Task: estimate the ML-r2SCAN+rVV10 result for I4/mcm Mo2B (001)/Pnma CuSbS2 (100).
Answer: interface dipole potential step ΔV 0.44 eV

Task: estimate the ML-DFT-r2SCAN result for Mg3In5 (space group Cmmm).
Answer: electronic DOS g(E_F) 0.371 per eV per atom